Surrogate-model predictions

Task: estimate the ML-r2SCAN+rVV10 result for a film of Ce(111) on Zr-terminated SrZrO3(101) (orthorhombic perovskite structure) (remark: this method failed a lab check: a work of adhesion's change between two substrates).
Answer: ideal work of separation (W_sep) 1.7 J/m2

Q: What does ML-r2SCAN+rVV10 give for P4/mmm TiAlN2(001) [rock salt (100)] on Fm-3m KF(100) (remark: this method failed a lab check: work of separation)?
A: The separation work is 0.6 J/m2.

Task: estimate the ML-r2SCAN+rVV10 result for Ta2B(211) on TiRe(100).
Answer: separation work 5.9 J/m2

Task: estimate the ML-r2SCAN+rVV10 result for Pm-3m TiRe(110) on Fm-3m K2Pt(110) (remark: this method failed a lab check: work of separation).
Answer: separation work 2 J/m2

Task: estimate the ML-r2SCAN+rVV10 result for Si3Ge(110) [diamond structure (100)] on BiOI(001).
Answer: separation work 0.3 J/m2

Task: estimate the ML-r2SCAN+rVV10 result for TiRu(111) on FeGa3(111) (remark: this method failed a lab check: work of separation).
Answer: separation work 4.2 J/m2

Task: estimate the ML-r2SCAN+rVV10 result for PdHg(110) on SrCl2(111) (remark: this method failed a lab check: work of separation).
Answer: separation work 0.3 J/m2

Q: What does ML-r2SCAN+rVV10 give for Pnnm CrB4(001) on Pnma Cr3C2(001)?
A: The separation work is 4.9 J/m2.